Learned estimates of DFT results for real and hypothetical materials

Calculations on CaTiWO6 in P312 with ML-r2SCAN yield an electron–LO-phonon coupling constant αe of 5.3.

With ML-r2SCAN, we obtain for orthorhombic Ca3CdW4O16 in Pma2 an electron–LO-phonon coupling constant αe of 4.3.

Calculations on monoclinic C11H9BrN4S in Pc with ML-r2SCAN+rVV10 and r2SCAN yield an electron–LO-phonon coupling constant αe of 3.52.

Calculations on tetragonal PdPuO4 in I4_1md with ML-r2SCAN yield an electron–LO-phonon coupling constant αe of 0.96.

With ML-r2SCAN, we obtain for LaAgTiO4 in P4/nmm an electron–LO-phonon coupling constant αe of 2.27.

With ML-r2SCAN, we obtain for orthorhombic Sm2InSbO7 in Imma an electron–LO-phonon coupling constant αe of 1.81.

With ML-r2SCAN+rVV10 and r2SCAN, we obtain for rhombohedral LiC3O3V3H3Cl in R3m an electron–LO-phonon coupling constant αe of 1.74.

Calculations on orthorhombic TlTmS2 in Fdd2 with ML-r2SCAN+rVV10 and r2SCAN yield an electron–LO-phonon coupling constant αe of 1.95.

Calculations on tetragonal ZnAs4 in P4_12_12 with ML-r2SCAN yield an electron–LO-phonon coupling constant αe of 0.307.

With ML-r2SCAN, we obtain for BaWSeO5F2 in P21/c an electron–LO-phonon coupling constant αe of 8.3.

With ML-r2SCAN, we obtain for orthorhombic NaRb2AsO4 in Pmn2_1 an electron–LO-phonon coupling constant αe of 3.45.

With ML-r2SCAN, we obtain for monoclinic Cd(SeH)2 in Cm an electron–LO-phonon coupling constant αe of 0.99.

With ML-r2SCAN, we obtain for cubic La8Se3O9 in Ia-3d an electron–LO-phonon coupling constant αe of 2.43.

Calculations on orthorhombic RaSiO3 in P2_12_12_1 with ML-r2SCAN yield an electron–LO-phonon coupling constant αe of 3.46.

With ML-r2SCAN, we obtain for trigonal SrCaAl4O8 in P-3m1 an electron–LO-phonon coupling constant αe of 2.86.

Calculations on monoclinic Li2SiH6NO8 in P2_1/c with ML-r2SCAN yield an electron–LO-phonon coupling constant αe of 12.4.

Calculations on cubic MgLu2O4 in Fd-3m with ML-r2SCAN yield an electron–LO-phonon coupling constant αe of 1.73.

With ML-r2SCAN, we obtain for GeF2 in P41212 an electron–LO-phonon coupling constant αe of 5.0.

With ML-r2SCAN, we obtain for triclinic CsAlGaTeH6 in P-1 an electron–LO-phonon coupling constant αe of 3.00.

Calculations on orthorhombic Sn(SbO4)Br in Pnma with ML-r2SCAN yield an electron–LO-phonon coupling constant αe of 1.62.

Calculations on orthorhombic Ba2CdP2 in Cmc2_1 with ML-r2SCAN yield an electron–LO-phonon coupling constant αe of 0.72.

With ML-r2SCAN, we obtain for monoclinic InSi3C3N in Pm an electron–LO-phonon coupling constant αe of 0.47.

Calculations on orthorhombic Tm2TiO5 in Pnma with ML-r2SCAN yield an electron–LO-phonon coupling constant αe of 4.6.

Calculations on Mn2K3I in C2/c with ML-r2SCAN yield an electron–LO-phonon coupling constant αe of 2.40.

With ML-r2SCAN+rVV10 and r2SCAN, we obtain for CaAg2SnS4 in I-42m an electron–LO-phonon coupling constant αe of 0.64.

Calculations on orthorhombic In2ZrSe5 in Pnnm with ML-r2SCAN yield an electron–LO-phonon coupling constant αe of 1.15.

Calculations on triclinic ZnCeUO6 in P1 with ML-r2SCAN yield an electron–LO-phonon coupling constant αe of 9.8.

Calculations on monoclinic zinc hydroxide (Zn(OH)2) in Cm with ML-r2SCAN yield an electron–LO-phonon coupling constant αe of 1.82.

With ML-r2SCAN, we obtain for orthorhombic KTl2F3 in Immm an electron–LO-phonon coupling constant αe of 3.68.

Calculations on rhombohedral CdBe3S4 in R3m with ML-r2SCAN yield an electron–LO-phonon coupling constant αe of 0.75.

Calculations on Zn2(CN2)Br2 in P-3m1 with ML-r2SCAN yield an electron–LO-phonon coupling constant αe of 2.29.

With ML-r2SCAN+rVV10 and r2SCAN, we obtain for monoclinic In9As3P8S19 in C2 an electron–LO-phonon coupling constant αe of 1.94.